Machine-learning estimates, not calculations

α-Al2O3 (space group R-3c), nearest-neighbor pair of substitutional fluorine on the oxygen sublattice and calcium at an aluminum site by ML-predicted HSE06 → binding energy associated with Ca_Al(+1) + F_O(+1) → Ca_Al–F_O(+2) 0.26 eV
Si-I, first-neighbour pair formed by Sr on the Si sublattice and N at a site normally held by Si by ML-HSE06 → binding energy with pair and constituents neutral 2.51 eV